These calculated values have been blurred a little, so none is exact.

Based on approximate hybrid DFT (HSE06), the binding energy Eb for neutral defects (positive = bound) for a Zr–vacancy defect pair (Zr_Hf–V_Hf) in m-hafnium oxide (remark: the host may rearrange around Zr_Hf–v_Hf(0); the host may rearrange around v_Hf(0)) is estimated at -0.12 eV.
We report the approximate hybrid DFT (HSE06) binding energy Eb for neutral defects (positive = bound) for an As–Sn defect pair (As_N–Sn_Ga) in gallium nitride (GaN) as -0.47 eV.
Property: binding energy Eb for neutral defects (positive = bound); system: an O–vacancy defect pair (O_N–V_N) in sinoite (disilicon dinitride oxide) (remark: v_N(0) can rearrange into a lower defect; v_N can rearrange into a lower defect); approximate hybrid DFT (HSE06) value: about 3.05 eV.
The binding energy Eb for neutral defects (positive = bound) obtained with approximate hybrid DFT (HSE06) for a Cl–vacancy defect pair (Cl_Te–V_Zn) in zinc telluride (ZnTe) is about 2.84 eV.
Using approximate hybrid DFT (HSE06), we find that the binding energy Eb for neutral defects (positive = bound) for a Ga–P defect pair (Ga_Si–P_Si) in silicon (Si) is about 1.77 eV.
With exchange and correlation described by approximate hybrid DFT (HSE06), the binding energy Eb for neutral defects (positive = bound) for a B–Ge defect pair (B_C–Ge_Si) in 4H-silicon carbide (P6_3mc, No. 186) is 0.4 eV.
[approximate hybrid DFT (HSE06)] The binding energy Eb for neutral defects (positive = bound) for a Fe–H defect pair (Fe_Ga–H_i) in gallium nitride (GaN) is 1.97 eV.
The approximate hybrid DFT (HSE06) data give the binding energy Eb for neutral defects (positive = bound) for B on Ge's site next to Ga on Si's site in zinc-blende SiGe (F-43m, an ordered alloy) as about -0.29 eV.
Going by approximate hybrid DFT (HSE06), the binding energy Eb for neutral defects (positive = bound) for an Al–Li defect pair (Al_Ga–Li_Ga) in β-gallium oxide (C2/m, No. 12) should be 0.35 eV.
In the case of Ag on Cd's site next to interstitial H in zinc-blende CdTe (F-43m), the binding energy Eb for neutral defects (positive = bound) from approximate hybrid DFT (HSE06) is about 1.92 eV.
